| Compound | Symmetry | System | Theory | Surface energy [J/m2] |
|---|---|---|---|---|
| SnS | P63/mmc | (11-24) surface | ML-DFT-r2SCAN | 0.14 |
| orthorhombic calcium tin nitride CaSnN₂(110) slab | Pna2₁ | - | ML-DFT-r2SCAN | 1.33 |
| tetragonal samarium molybdenum manganese germanide Sm₂MoMn₃Ge₄(001) slab | P4̄m2 | - | ML-DFT-r2SCAN | 1.38 |
| CsGaSb4 | Pnma | (101) surface | ML-r2SCAN+rVV10 | 0.51 |
| monoclinic calcium tantalum nitride CaTaN₃(110) slab | C2/m | - | ML-DFT-r2SCAN | 0.97 |
| hexagonal Ru₂HfGa intermetallic | P6₃/mmc | (101̄0) surface plane | ML-DFT-r2SCAN | 2.02 |
| orthorhombic Ti₃MoIr₂ intermetallic | Cmmm | (150) surface plane | ML-DFT-r2SCAN | 2.90 |
| rhombohedral Sc₂Al₁₇ intermetallic | R3̄m | (011̄1) surface plane | ML-DFT-r2SCAN | 0.93 |
| monoclinic C₂H₈CaN₈O₆(221) slab | C2/c | - | ML-r2SCAN+rVV10 | 0.34 |
| orthorhombic V₂NiS₃O₃(100) slab | Pmn2₁ | - | ML-r2SCAN+U | 0.30 |
| tetragonal strontium antimonide Sr₂Sb(100) slab | P4/mmm | - | ML-r2SCAN+rVV10 | 0.58 |
| orthorhombic Sc₄ZnGaNi₇Ge(111) slab | Pnma | - | ML-DFT-r2SCAN | 1.77 |
| hexagonal silver chromium oxide AgCrO₂(101̄2) slab | P6₃mc | - | ML-DFT-r2SCAN | 1.37 |
| orthorhombic Sc₂Mn₃Fe intermetallic | Cmcm | (011) surface plane | ML-DFT-r2SCAN | 1.79 |
| tetragonal cadmium tin antimonide CdSnSb₂(103) slab | P4̄m2 | - | ML-r2SCAN+rVV10 | 0.56 |
| NiSiP2 | P-4m2 | (102) surface | ML-DFT-PBEsol | 0.95 |
| tetragonal La₇MgNi₂ intermetallic | P4/mbm | (301) surface plane | ML-DFT-r2SCAN | 0.82 |
| triclinic Nd₁₂In₂₀O₄₇Se(11̄0) slab | P1 | - | ML-DFT-r2SCAN | 1.12 |
| monoclinic La₃PmIn₄Bi₄Sb₄(114̄) slab | Pm | - | ML-r2SCAN+rVV10 | 0.79 |
| rhombohedral neodymium iron chromium oxide NdFe₂CrO₆(0001) slab | R3 | - | ML-r2SCAN+U | 1.33 |
| L21 Ru₂NbAl(210) slab | - | - | ML-r2SCAN+rVV10 | 3.50 |
| Y3NbO5F4 | Cc | (111) surface | ML-DFT-r2SCAN | 0.93 |
| tetragonal Cu₂AuAl₃ intermetallic | P4/mmm | (001) surface plane | ML-DFT-r2SCAN | 1.01 |
| tetragonal cobalt magnesium germanide Co₄MgGe(100) slab | P4/nmm | - | ML-DFT-r2SCAN | 1.63 |